Machine-learning estimates, not calculations

Calculations on a single B atom replacing Si with one Mg atom in place of a host Si atom as its nearest neighbour in 4H-SiC with ML-HSE06 yield a binding energy (positive if they attract) (B_Si(-1) + Mg_Si(0) → B_Si–Mg_Si(-1)) of 0.49 eV.